Surrogate-model predictions

Calculations on I-4 Ni3P(100) on Im-3m Na(110) with ML-estimated r2SCAN+rVV10 yield a work of separation of 1.5 J/m². With ML-estimated r2SCAN+rVV10, we obtain for the Bi (0001)/B-type pentoxide-structured Ta$_2$O$_5$ (110) interface (remark: this method failed a lab check: a work of adhesion's change between two substrates) a work of separation of 0.4 J/m². With ML-estimated r2SCAN+rVV10, we obtain for rhombohedral Bi$_3$Se$_4$ (0001) on cubic SiGe (110) (remark: this method failed a lab check: work of separation) a work of separation of 1.4 J/m². Calculations on the Sc (0001)/rock salt-structured HfC (001) interface with ML-estimated r2SCAN+rVV10 (remark: this method has passed no lab check, and failed one on pairs that react) yield a work of separation of 2.8 J/m². With ML-estimated r2SCAN+rVV10, we obtain for monoclinic Ni$_5$Ge$_3$ (110) on hexagonal GaN (0001)B (remark: this method failed a lab check: work of separation) a work of separation of 3.3 J/m². With ML-estimated r2SCAN+rVV10, we obtain for tetragonal RuO$_2$ (101) on trigonal Ag$_2$BaS$_2$ (10$\bar{1}$1) (remark: this method failed a lab check: work of separation) a work of separation of 0.7 J/m². Calculations on hexagonal NiAs (10$\bar{1}$0) on orthorhombic Ag$_2$O$_3$ (010) with ML-estimated r2SCAN+rVV10 (remark: this method failed a lab check: work of separation) yield a work of separation of 4.3 J/m². With ML-estimated r2SCAN+rVV10, we obtain for Pna21 MgGeN2(010) on Pbcn CaNb2O6(100) a work of separation of 1.6 J/m². Calculations on NiAl(110) on Sr-ended SrHfO3(010) (orthorhombic perovskite structure) with ML-estimated r2SCAN+rVV10 (remark: this method failed a lab check: a work of adhesion's change between two substrates) yield a work of separation of 1.1 J/m². Calculations on cubic Ag (110) on cubic PdGa (110) with ML-estimated r2SCAN+rVV10 yield a work of separation of 2.6 J/m². With ML-estimated r2SCAN+rVV10, we obtain for cubic ZrO$_2$ (111) on rhombohedral GaGeTe (0001) a work of separation of 0.3 J/m². Calculations on tetragonal TiGa$_3$ (001) on hexagonal AlTi$_4$N$_3$ (0001) with ML-estimated r2SCAN+rVV10 yield a work of separation of 4.5 J/m². Calculations on cubic SrPd$_2$ (100) on hexagonal Ti$_2$GaC (0001) with ML-estimated r2SCAN+rVV10 yield a work of separation of 3.3 J/m². With ML-estimated r2SCAN+rVV10, we obtain for the Pt (111)/β-YF3-structured YF$_3$ (111) interface (remark: this method failed a lab check: a work of adhesion's change between two substrates) a work of separation of 0.6 J/m². Calculations on monoclinic MoO$_2$ (100) on orthorhombic InSbS$_3$ (001) with ML-estimated r2SCAN+rVV10 (remark: this method failed a lab check: work of separation) yield a work of separation of 0.7 J/m². With ML-estimated r2SCAN+rVV10, we obtain for orthorhombic Ti$_3$B$_4$ (001) on monoclinic Y$_2$SiO$_5$ (10$\bar{1}$) (remark: this method failed a lab check: work of separation) a work of separation of 1.7 J/m². With ML-estimated r2SCAN+rVV10, we obtain for tetragonal InBi (001) on tetragonal Mo$_2$N (101) a work of separation of 2.2 J/m². Calculations on P-3m1 Ti2O(01-11) on Fddd Ag2SO4(111) with ML-estimated r2SCAN+rVV10 (remark: this method failed a lab check: work of separation) yield a work of separation of 2.2 J/m². Calculations on R-3m PdCoO2(01-15) on R-3m PtCoO2(0001) with ML-estimated r2SCAN+rVV10 yield a work of separation of 3.7 J/m². With ML-estimated r2SCAN+rVV10, we obtain for tetragonal TeO$_2$ (101) on tetragonal MgSb$_2$O$_6$ (001) a work of separation of 1.2 J/m². Calculations on hexagonal Zr (0001) on cubic TbTe (100) with ML-estimated r2SCAN+rVV10 yield a work of separation of 1.9 J/m². Calculations on cubic ScPt (111) on tetragonal Ni$_2$B (211) with ML-estimated r2SCAN+rVV10 yield a work of separation of 3.3 J/m². Calculations on cubic CsCl (100) on rhombohedral NaErS$_2$ (10$\bar{1}$4) with ML-estimated r2SCAN+rVV10 yield a work of separation of 0.4 J/m². Calculations on the Ni (001)/FeSi-structured RhSi (001) interface with ML-estimated r2SCAN+rVV10 (remark: this method has passed no lab check, and failed one on pairs that react) yield a work of separation of 3.8 J/m². With ML-estimated r2SCAN+rVV10, we obtain for hexagonal Tb (10$\bar{1}$1) on hexagonal ScB$_2$ (10$\bar{1}$1) a work of separation of 2.7 J/m². With ML-estimated r2SCAN+rVV10, we obtain for orthorhombic ZnSiN$_2$ (010) on tetragonal CaMoO$_4$ (001) a work of separation of 2 J/m². Calculations on cubic BaMoO$_3$ (110) on orthorhombic LiC (101) with ML-estimated r2SCAN+rVV10 (remark: this method failed a lab check: work of separation) yield a work of separation of 0.6 J/m². Calculations on trigonal TiSe$_2$ (0001) on tetragonal CuAlSe$_2$ (101) with ML-estimated r2SCAN+rVV10 (remark: this method failed a lab check: work of separation) yield a work of separation of 0.3 J/m². With ML-estimated r2SCAN+rVV10, we obtain for monoclinic Pb$_2$O$_3$ (100) on cubic InSb (110) a work of separation of 0.6 J/m². With ML-estimated r2SCAN+rVV10, we obtain for cubic PdSb$_2$ (110) on tetragonal MgF$_2$ (110) (remark: this method failed a lab check: work of separation) a work of separation of 0.5 J/m². With ML-estimated r2SCAN+rVV10, we obtain for tetragonal Ga$_2$AsP (100) [zincblende (110)] on monoclinic TiS$_3$ (001) a work of separation of 0.2 J/m². With ML-estimated r2SCAN+rVV10, we obtain for hexagonal MoP (10$\bar{1}$0) on orthorhombic WP$_2$ (010) a work of separation of 1.9 J/m².